| Formula | Space group | Case | Functional | Remark | Result |
|---|---|---|---|---|---|
| 1L MoSi2N4 supported on Rh(110) | - | - | ML-r2SCAN+rVV10 | - | unrelaxed work of separation 0.8 J/m² |
| Ag1 S1 Sb1 | Pnma | Cu_i | an ML model of the study of a defect (r2SCAN+rVV10, against HSE06's band edges) | further charges may be stable | defect's formation energy in mid-gap, under the growth that favours it 1.0 eV |
| Bi6 Li2 Pd6 Sn9 | C2/m | - | ML-r2SCAN+rVV10 | - | shear modulus 21 GPa |
| amorphous Zn49B26Y25 oxynitride with 50% N | - | - | ML-r2SCAN+rVV10 | a learned potential made the glass | formation energy -1.7 eV/atom |
| Ca3Ga | P42/n | - | ML-DFT-PBEsol | - | bulk modulus 25 GPa |
| Ga3 H3 P3 Sb1 | Cmc21 | - | ML-HSEsol | - | static dielectric constant 10 |
| Bi1 O4 Ru1 | Pc | O_i, in the growth that favours it most | ML-r2SCAN with HSE06 band edges | further charges may be stable | formation energy with Fermi level in mid gap 2.2 eV |
| amorphous As16Ge11Se56Te17 | - | - | ML-r2SCAN+rVV10 | a learned potential made the glass | Young's modulus 15 GPa |
| Al0.375Ga0.625As0.625P0.375/In0.5Al0.1875Ga0.3125P on GaAs(001) | - | - | ML-HSE06+SOC | this method failed a lab check | electron barrier from the first layer into the second 0.0 eV |
| AlInP2(001) (P-4m2) [zincblende (100)]/InGaSb2(100) (P-4m2) [zincblende (110)], lattice match 4 | - | - | ML-r2SCAN+rVV10 with HSE06 band edges | - | valence offset (film less substrate) -0.9 eV |
| Bi impurity in Pd at T = 600 K | - | - | ML-DFT-r2SCAN | - | free energy of segregation to grain boundaries -0.4 eV |
| Ga(010) on LiGaO2(100) | - | - | ML-r2SCAN+rVV10 | this method failed a lab check | work of separation 1.6 J/m² |
| C1 In16 Ni4 Rh4 Sc7 | R3m | - | ML-r2SCAN, quasi-harmonic to first order | - | mean linear thermal expansion at 300 K by r2SCAN 13 10⁻⁶/K |
| CuC4ONH7Cl | C2/m | - | ML-r2SCAN+rVV10 | - | predicted band gap 2.8 eV |
| Ca2 O1 Sc2 Yb2 | P63/mmc | scandium–calcium anti-site defect pair, charge: 0 | ML-r2SCAN+rVV10 | - | energy to exchange two nearby atoms 0.6 eV |
| Fe5 Ir7 Pd3 Si3 Zr3(110) | Cmc21 | - | ML-DFT-r2SCAN | - | adsorption energy of CO by r2SCAN -2.2 eV |
| Al2O3-P2O5-SiO2 glass (15.9 mol% P2O5 and 13.1 mol% SiO2, balance Al2O3) | - | - | ML-DFT-r2SCAN | a learned potential made the glass | static dielectric constant 6.9 |
| Ni5Ga3/InAs(001) stack | - | - | ML-DFT-r2SCAN | - | interface energy 1.0 J/m² |
| Au7 Ir15 La6 Te47 | P31m | - | ML-r2SCAN+rVV10 | - | plasma frequency 1.4 eV |
| O5 Pb3 Ti1 | Pnma | - | ML-DFT-r2SCAN | - | formation energy -1.9 eV/atom |
| Ir4 Mn4 Zr3 | Immm | - | ML-DFT-r2SCAN | - | bulk modulus 167 GPa |
| Si0.8W0.13Al0.07O1.16N0.62 glass | - | - | an ML model of a learned potential | - | density 3.2 g/cm³ |
| Si2H22C10O7 | P-1 | - | ML-r2SCAN+rVV10 | - | electron effective mass 3 m_e |
| TaNi2(001) (I4/mmm) on a ZnAl2Te4(100) (I-4) substrate | - | - | ML-r2SCAN+rVV10 with HSE06 band edges | this method failed a lab check | electron barrier 1.6 eV |
| bilayer GeO | - | - | ML-r2SCAN+rVV10 | this method failed a lab check | work of separation 0.44 J/m² |
| TiAl(101) on O-terminated PtCoO2(0001) | - | - | ML-r2SCAN+rVV10 | this method failed a lab check | work of separation 5.0 J/m² |
| BaZrO3/AgNbO3 heterostructure grown on SrTiO3(001) | - | - | an ML model of a dielectric-dependent hybrid+SOC | this method failed a lab check | electron barrier from the first layer into the second -1.9 eV |
| YB2(10-11) (P6/mmm) on Ge4As2Te7(0001) (R-3m) | - | - | ML-r2SCAN+rVV10 | this method failed a lab check | work of separation 1.1 J/m² |
| Al1 Cu1 Te4 Zn2 | I-42m | H_i, in the growth that favours it most | ML-r2SCAN+rVV10 with HSE06 band edges | further charges may be stable | formation energy with Fermi level in mid gap 1.7 eV |
| Al1 K2 Zn1(111) | Fm-3m | - | ML-DFT-r2SCAN | - | surface energy 0.2 J/m2 |
| ZnTe/Hg0.1875Cd0.3125Mg0.5S0.3125Se0.6875 heterostructure grown on GaSb(001) | - | - | ML-HSE06+SOC | this method failed a lab check | hole barrier from the first layer into the second 1.1 eV |
| SrRuSn4 | I4/mcm | (112) surface | ML-DFT-r2SCAN | - | surface energy 0.7 J/m2 |